Estimates, from a fitted model

Columns: ML-estimated forbidden gap [electron volts]; ML-estimated modulus of rigidity [GPa]; ML-estimated total thermal conductivity [W/m·K]; ML-estimated formation enthalpy [eV/atom]
FPbS | 2.1 22 0.94 -1.4
Hg₂Ga₂Te₀.₀₅S₁.₉₅Se₃ | 1.8 19 0.74 -0.55
AgBiSnTe₄ | 0.23 16 0.53 -0.22
BaZn₀.₃Cd₀.₇GeSe₄ | 2.5 17 0.76 -1.1
Tb(GaS2)3 | 2.7 27 1.20 -1.3
Cs₅Nb₃O₁₆Pb₂Zn₂ | 3.2 29 0.95 -2.2
Bi0.71Sb0.29SeI (Pnma) | 1.3 11 0.59 -0.34
Mg₂Sn₀.₆Si₀.₄ | 0.50 39 4.04 -0.26
B₂HfN₄Sr | 3.2 53 5.5 -1.4
AuGaS₂ | 2.3 22 2.74 -0.55
I₃NiRb | 1.5 7.0 0.67 -0.9
Mg₀.₅Zn₀.₅Cu₂SiS₄ | 3.0 32 1.42 -0.80
NiO₇S₂ | 4.5 35 4.27 -1.5
Cs2NaP | 0.9 6.1 0.67 -0.41
AlBa₂GaTe₅ | 1.3 15 0.69 -1.2
HfLi₈Mo₆O₂₄ | 3.8 27 2.10 -2.3
Nd₀.₉Tb₀.₁LaI₄ | 1.2 10 1.09 -1.6
S8V2Zn3 | 1.6 19 1.84 -0.9
Li2Sn2N3O6F3 | 3.9 16 1.63 -1.2
MgO₄Tl₂ | 2.2 45 4.74 -1.4
TaNbCr₀.₅In₁.₅O₈ | 3.3 80 2.91 -2.6
Ca5NF7 | 5.9 42 2.69 -3.6
Ag₃Bi₅SSe₈ | 0.39 19 0.418 -0.30
Mn₀.₀₄Cu₀.₉₆Bi₂O₄ | 1.6 26 2.15 -1.2